Estimates from a network trained on simulations for possibly hypothetical materials (not calculations).

According to ML-r2SCAN+rVV10, amorphous boron-selenium-sulfur (27 at.% B, 62 at.% Se and 11 at.% S) (remark: a learned potential made the glass) has a density of 3.48 g/cc. At the ML-r2SCAN+rVV10 level, amorphous Fe97Al3 oxide (remark: a learned potential made the glass) shows a density of 5.14 g/cc. At the ML-r2SCAN+rVV10 level, a-Si20.1B13.3Y2.5O64 (remark: a learned potential made the glass) shows a density of 2.32 g/cc. At the ML-r²SCAN level, amorphous Ni30Pt40Al30 (remark: a learned potential made the glass) shows a density of 12.29 g/cc. At the ML-r²SCAN level, iron-cobalt-silicon-boron metallic glass (42 at.% Fe, 38 at.% Co, 16 at.% Si and 4 at.% B) (remark: a learned potential made the glass) shows a density of 7.51 g/cc. At the ML-r2SCAN+rVV10 level, a-Ta18.9Bi7.5Zn3.3Ti2.9O67.5 (remark: a learned potential made the glass) shows a density of 7.65 g/cc. According to ML-r2SCAN+rVV10, amorphous La42Se58 (remark: a learned potential made the glass) has a density of 5.86 g/cc. At the ML-r²SCAN level, amorphous ruthenium-niobium-boron-phosphorus (47 at.% Ru, 5 at.% Nb, 44 at.% B and 4 at.% P) (remark: a learned potential made the glass) shows a density of 8.20 g/cc. According to ML-r2SCAN+rVV10, a-La17.6Sr17.2Si7.1O58 (remark: a learned potential made the glass) has a density of 5.06 g/cc. According to ML-r2SCAN+rVV10, a-Si18.6Al11P4.8O65.6 (remark: a learned potential made the glass) has a density of 2.37 g/cc. According to ML-r2SCAN+rVV10, amorphous Sn81Ga19 oxide (remark: a learned potential made the glass) has a density of 6.41 g/cc. At the ML-r2SCAN+rVV10 level, a-Zr24.7Sr5.2Hf4.1Si2.9O52.4N10.7 (remark: a learned potential made the glass) shows a density of 5.57 g/cc. According to ML-r2SCAN+rVV10, amorphous indium-silicon-tellurium (31 at.% In, 30 at.% Si and 39 at.% Te) (remark: a learned potential made the glass) has a density of 5.14 g/cc. At the ML-r2SCAN+rVV10 level, a-Hf33.9Mg3.8O43.6N18.7 (remark: a learned potential made the glass) shows a density of 9.47 g/cc. At the ML-r2SCAN+rVV10 level, amorphous gallium-antimony-selenium (7 at.% Ga, 20 at.% Sb and 73 at.% Se) (remark: a learned potential made the glass) shows a density of 4.86 g/cc. At the ML-r2SCAN+rVV10 level, a-Ta18.5P8.4Zr2O71.1 (remark: a learned potential made the glass) shows a density of 5.82 g/cc.